Rough figures, taken from calculations and perturbed at random

Q: What does approximate HSE06 give for the 1NN complex of the Si monovacancy with F substituting for O in α-quartz SiO2 in P3221?
A: The pair binding energy at total charge +1 is 3.34 eV.

Task: estimate the approximate HSE06 result for a complex of interstitial O and interstitial O in bixbyite In2O3.
Answer: reaction energy gain for O_i(-2) + O_i(0) → O_i–O_i(-2) 0.09 eV

Q: What does approximate HSE06 give for an extra, interstitial oxygen atom beside tantalum replacing a zirconium atom in baddeleyite (ZrO2)?
A: The binding energy (positive if they attract) (Ta_Zr(+1) + O_i(+1) → Ta_Zr–O_i(+2)) is -0.16 eV.

Q: What does approximate HSE06 give for Sc substituting for Al beside C substituting for N in wurtzite AlN in P63mc (remark: C_N–Sc_Al(+4) may not be converged; C_N(+4) may not be converged)?
A: The binding energy of the +4 complex is 0.76 eV.

Task: estimate the approximate HSE06 result for Sr on Hf's site next to interstitial H in monoclinic HfO2 (remark: the host may rearrange around Sr_Hf(0)).
Answer: binding energy in the neutral charge state 4.97 eV

Q: What does approximate HSE06 give for Y occupying one Hf site as a nearest neighbour of the Ti_Hf substitutional defect in HfZrO4 in Pc (an ordered alloy) (remark: the host may rearrange around Ti_Hf–Y_Hf(+1))?
A: The transition level above valence band (+1/0) is 0.54 eV.

Q: What does approximate HSE06 give for Be_B with a neighbouring V_B in the -4 charge state in BN (zinc-blende) (remark: The guest and the vacancy have formal charges of one sign, so they may repel, and be kept together only by the definition)?
A: The migration barrier (in all three dimensions) is 3.68 eV.

Q: What does approximate HSE06 give for one H atom in an interstitial position and the C_As substitutional defect side by side in zinc-blende AlAs in F-43m?
A: The binding energy for C_As(-1) + H_i(+1) → C_As–H_i(0) is 1.17 eV.

Q: What does approximate HSE06 give for a complex of an interstitial Si atom and one P atom in place of a host Si atom at nearest-neighbour separation in diamond cubic Si in Fd-3m (remark: the host may rearrange around P_Si–Si_i(+3); P_Si–Si_i(+1) has rearranged away from the named sites; at or just beyond a band edge in HSE06)?
A: The ε(+3/+1) measured down from the conduction band edge is 1.64 eV.

Q: What does approximate HSE06 give for the Al_Mg-B_Mg complex in rock-salt MgO (remark: Al_Mg–B_Mg(-1) has rearranged away from the named sites; Al_Mg–B_Mg(-3) can rearrange into a lower defect; Al_Mg–B_Mg(-3) has rearranged away from the named sites; the host may rearrange around Al_Mg–B_Mg(-3); some electrons of Al_Mg–B_Mg(-3) may be the host's own; Al_Mg–B_Mg can rearrange into a lower defect)?
A: The transition level for -1/-3 relative to the VBM is 5.84 eV.

Q: What does approximate HSE06 give for N at a site normally held by O and substitutional Hf on the Al site on neighbouring sites in θ-Al2O3?
A: The transition level above valence band (+2/+1) is 1.14 eV.

Task: estimate the approximate HSE06 result for an empty Mo lattice site directly beside the S monovacancy in 2H-MoS2 (remark: v_Mo–v_S(-3) may not be converged).
Answer: binding energy (attraction positive) for v_Mo(-2) + v_S(-1) → v_Mo–v_S(-3) 1.43 eV